* PrHg(100)/CuBSe2(110) interface: ML-r2SCAN+rVV10 (remark: this method failed a lab check) work per unit area to separate the interface into two free surfaces 2.10 J/m²
* ZnSiAs2(100)/HfS3(001) interface: ML-r2SCAN+rVV10 (remark: this method failed a lab check) work per unit area to separate the interface into two free surfaces 0.19 J/m²
* Ir(110)/CuAu3(110) interface: ML-r2SCAN+rVV10 (remark: this method failed a lab check) work per unit area to separate the interface into two free surfaces 4.18 J/m²
* Nb(100)/Ca3SnO(110) interface: ML-r2SCAN+rVV10 (remark: this method failed a lab check) work per unit area to separate the interface into two free surfaces 1.34 J/m²